ML estimates (not first-principles results).

Calculations on glassy Ni43Zr33Ti24 with ML-r2SCAN (remark: a learned potential made the glass) yield a mass density of 6.94 g cm⁻³.

Calculations on Al3Fe4Co6Cu3Ni6 [P4/mmm] with ML-r2SCAN yield an unscreened plasma frequency of 4.95 eV.

Calculations on a film of cubic InAs(110) on orthorhombic LaYO3(100) with ML-r2SCAN+rVV10 with HSE06 band edges yield a valence band offset ΔE_v (positive if lower in LaYO3) of 2.49 eV.

Calculations on Lu2AlSi7Ni16Pt7 [Pmmn] with ML-r2SCAN yield a modulus of elasticity in shear of 78 GPa.

Calculations on amorphous Si69Sr31 oxide with ML-r2SCAN (remark: a learned potential made the glass) yield a predicted band gap E_g including band-tail states of 4.31 eV.

With ML-r2SCAN, we obtain for a PdBa electrode on a-HfO2 (remark: a learned potential made the glass) a rigid work of separation of 1.96 J/m^2.

With ML-PBEsol, we obtain for Li8Si2Ni5B7 [C2] a room-temperature resistivity of 29.0 μΩ·cm.

With ML-r2SCAN, we obtain for I-doped Al at 450 K a segregation free energy at grain boundaries (ΔF_seg) of -1.81 eV.

With ML-r2SCAN, we obtain for Be4SiC3 [R-3m] an ε_inf of 7.62.

With ML-r2SCAN+rVV10, we obtain for a two-layer VPSe3 slab (remark: this method failed a lab check) a work of adhesion (W_ad) of 0.281 J/m^2.

Calculations on Nb(110) on top of berlinite-type AlPO4(10−12) with ML-r2SCAN+rVV10 with HSE06 band edges yield a Schottky barrier to the conduction band of 2.69 eV.

With ML-r2SCAN, we obtain for the (103) surface of HfZr15O32 [I-42m] a γ_surf of 1.44 J/m^2.